Compound; Symmetry; Method; Remark; Result
InLi3S3; P-31m; ML-r²SCAN; without LO-TO splitting; highest zone-center phonon frequency 415 cm⁻¹
Sr5Ga8Sn3S14O9; Fd-3m; ML-HSE06; -; electronic permittivity 4.44